ML estimates for known or invented materials.

| Crystal | Symmetry | Functional | Remark | Result |
|---|---|---|---|---|
| a-Al<sub>20.7</sub>Si<sub>10</sub>Mg<sub>9.2</sub>O<sub>60.2</sub> | - | ML-r2SCAN with HSE06's shift | a learned potential made the glass; this method failed a lab check | estimated optical band gap E<sub>g</sub> from the Tauc plot 5.6 eV |
| In<sub>2</sub>GeTeCS<sub>9</sub> | #1 | ML-HSE | - | estimated band gap 2.4 eV |